- SrFe2TiS6 in C2/c: ML-r²SCAN hole mass 1.27 m_e
- AuRb2IBr6 in P2_1/c: ML-r²SCAN+rVV10 hole mass 1.46 m_e
- CdYCaNaF8 in P2_1/c: ML-r²SCAN hole mass 10.5 m_e
- Cu2GeSiH4 in P312: ML-r²SCAN hole mass 0.54 m_e
- RhNi4Co7Ta2O20 in P2_1/c: ML-r²SCAN+U hole mass 8.7 m_e
- CdAg2SiTe4 in I-4, carriers: holes: ML-HSE06 with spin-orbit coupling where it matters, averaged at 300 K, over all directions mean hole mass in HSE06 0.48 mₑ
- SnNa2RbF8 in P2/m: ML-r²SCAN hole mass 22.7 m_e
- C28H28N2NiO2Po4 in P-1: ML-r²SCAN+rVV10 hole mass 7.7 m_e
- Ca2SrGeTe2S2 in P1: ML-r²SCAN hole mass 0.76 m_e
- Fe8In9Cu18YO36 in P-3m1: ML-r²SCAN, without spin-orbit coupling, averaged at 300 K, over all directions mean hole mass 6.9 mₑ
- HfBaSi2O7 in C2: ML-r²SCAN hole mass 3.02 m_e
- AlZnON in Pmn2_1: ML-r²SCAN+rVV10 hole mass 1.32 m_e
- ScGd3Ge2O10 in Pm: an ML model of a calculation of effective masses (r²SCAN on HSE06's structure, without spin-orbit coupling) mean hole mass 3.6 mₑ
- CaCoOsO6 in P312: ML-r²SCAN+U hole mass 7.7 m_e
- RhAgLi2F8 in Cmmm: ML-r²SCAN hole mass 5.6 m_e
- In7ScO12 in R-3: ML-r²SCAN hole mass 4.9 m_e
- ordered CsI0.5Cl0.5 in R-3m: ML-r²SCAN+rVV10 hole mass 4.2 m_e
- MoScN3 in P2_1/m: ML-r²SCAN hole mass 1.18 m_e
- Mo2Bi6Tl4IO24 in Imm2: ML-r²SCAN+rVV10, averaged at 300 K mean hole mass 3.8 mₑ
- Al2CuSbO6 in C2/m: ML-r²SCAN+rVV10 hole mass 5.2 m_e
- SnBeNa2As2 in P3m1: ML-r²SCAN hole mass 0.43 m_e
- ordered BeTe0.75Se0.25 in P-43m: ML-r²SCAN+rVV10 hole mass 0.46 m_e
- ordered Sr0.25Ca0.75Se in Pm-3m: ML-r²SCAN+rVV10 hole mass 0.72 m_e
- V2Y2La2S9 in Pnma: ML-r²SCAN hole mass 3.10 m_e